This document contains no calculations or measurements, only machine-learned estimates of what each named method would give. Some random noise has been added.

Checked the ML-estimated DFT-r2SCAN relaxed separation energy per unit area for Ca (111) on Al-ended Ti2AlC (0001) with 1.1e15 C atoms per square centimetre trapped beneath the film (remark: not checked against measurements) and got 0.9 J m-2.
For reference, the ML-estimated r²SCAN+rVV10 relaxed work of separation (impurity left on the energetically preferred surface) for Ag (001) on TiC (001) with F at a dose of 1.1e15 cm^-2 between them (remark: this method has passed no lab check, and failed one on pairs that react) is about 1.3 J m-2.
Evaluating the relaxed separation energy per unit area for a layer of Cu (111) on a substrate of N-ended tungsten carbide-type TaN (0001) with C at a coverage of 0.33 ML sandwiched between them (remark: this method has passed no lab check, and failed one on pairs that react) with ML-estimated r²SCAN+rVV10 gives 3.2 J m-2.
Modelling the In (101)/MoB2 (10-14) junction incorporating an amount of B equivalent to 0.40 ML (remark: not checked against measurements) with ML-estimated DFT-r2SCAN, one finds that the impurity-modified work of separation is about 1.2 J m-2.
We consider a layer of Nb (110) on a substrate of Zr-ended CaZrO3 (010) with 1.0e15 atoms/cm² of H sandwiched between them (remark: not checked against measurements), for which the ML-estimated DFT-r2SCAN relaxed work of separation (impurity left on the energetically preferred surface) is 1.1 J m-2.
Estimated relaxed separation work for the Ag (001)/SnO2 (101) stack with 3.7e14 atoms/cm² of Cl between the layers (remark: this method failed a lab check: a work of adhesion's change between two substrates) (ML-estimated r²SCAN+rVV10): 0.9 J m-2.
